Task: estimate the ML-r2SCAN with HSE06 band edges result for aluminum on the barium site in ZnLa₂BaS₅ (I4/mcm) (remark: further charges may be stable).
Answer: donor level (0/1+) above E_v 1.84 eV

Q: What does ML-r2SCAN+rVV10 with HSE06 band edges give for S vacancy in Mn2Sc2S5 (P-4m2) (remark: further charges may be stable)?
A: The donor level (0/1+) above E_v is 1.50 eV.